Approximate values: calculated results with some random noise added.

Method: approximate r2SCAN+rVV10 with HSE06 band edges; property: electron barrier from the substrate into the film; structure: P3121 AlAsO4(0001) on R-3 MgTiO3(0001); value: 0.1 eV.
With approximate r2SCAN with HSE06 band edges, the Schottky barrier height for electrons for TaGe2 deposited on 4H-SiC(000-1) (remark: this method failed its lab check) is 1.90 eV.
Based on approximate DFT (r2SCAN), the migration barrier ΔE_m in all three dimensions (upper limit) for migration of the As interstitial in 4H-SiC (P63mc, 3+ charge state) is estimated at 2.84 eV.
Q: What is the approximate r2SCAN+rVV10 with HSE06 band edges electron barrier from the bottom layer into the top layer for LaOCl on MoSi2N4? A: about 1.3 eV.
